Q: What does ML-HSE06 with spin-orbit coupling where it matters, averaged at 300 K, over all directions give for tetragonal BeCdTe2 [P-4m2]?
A: The direction-averaged hole mass from HSE06 is 0.42 m_e.

Task: estimate the ML-r²SCAN+U result for Li7V5O12 [C2/m].
Answer: hole effective mass 4.4 m_e

Q: What does ML-r²SCAN+rVV10 give for triclinic BaBiCaO6Pr [P-1]?
A: The hole effective mass is 3.8 m_e.

Task: estimate the ML-r2SCAN result for tetragonal CrCsFS3 [P4mm].
Answer: hole effective mass 2.05 m_e

Task: estimate the ML-r2SCAN result for monoclinic ordered Hf0.5Zr0.5RhBi [Pm].
Answer: hole effective mass 0.50 m_e

Q: What does ML-r²SCAN+rVV10 give for BaTeF6 [P21]?
A: The hole effective mass is 6.1 m_e.

Task: estimate the ML-r²SCAN+U result for La4YCr8Bi3O28 [Pc].
Answer: hole effective mass 6.2 m_e

Task: estimate the ML-r²SCAN+rVV10 result for rhombohedral MgS4Sb2 [R-3m].
Answer: hole effective mass 0.76 m_e

Q: What does ML-r²SCAN+rVV10 give for Cs2P6Ge3S14 [P-3m1]?
A: The hole effective mass is 2.55 m_e.

Task: estimate the ML-r2SCAN result for orthorhombic Br2FLa2N [Ibam].
Answer: hole effective mass 2.64 m_e

Q: What does ML-r²SCAN+U give for orthorhombic As2Fe3H3O11 [Pbcn]?
A: The hole effective mass is 7.0 m_e.

Q: What does ML-r2SCAN give for triclinic ordered YGa0.125Al0.875O3 [P-1]?
A: The hole effective mass is 2.69 m_e.

Task: estimate the ML-r²SCAN+rVV10 result for monoclinic Ge2HgLi4MnSe8 [P21/c].
Answer: hole effective mass 4.1 m_e

Task: estimate the ML-r²SCAN+rVV10 result for tetragonal FrNa2Po4Ta [I-42m].
Answer: hole effective mass 0.82 m_e

Task: estimate the ML-HSE06 with spin-orbit coupling where it matters, averaged at 300 K, over all directions result for La2ScCrS6 [P21/c].
Answer: direction-averaged hole mass from HSE06 0.91 m_e

Task: estimate the ML-r2SCAN result for monoclinic AgF3Pb [P21/m].
Answer: hole effective mass 4.4 m_e